# Neural-network predictions for materials that may not exist (not calculations)

When C₆H₈Cl₂B₂Ge (space group P2/c) is calculated with ML-r²SCAN + spin-orbit coupling, the bandgap (r2SCAN, SOC included) is 3.94 eV.

We ran ML-r²SCAN + spin-orbit coupling on F₂O₅Pa₂Rb₂ (space group I4/mmm) and found that its bandgap (r2SCAN, SOC included) is 2.76 eV.

When K4Na2Al6InAg3Cl30 (space group R-3) is calculated with ML-r²SCAN + spin-orbit coupling, the bandgap (r2SCAN, SOC included) is 3.07 eV.

We ran ML-r²SCAN + spin-orbit coupling on C12H11BrN2O2 (space group P-1) and found that its bandgap (r2SCAN, SOC included) is 2.55 eV.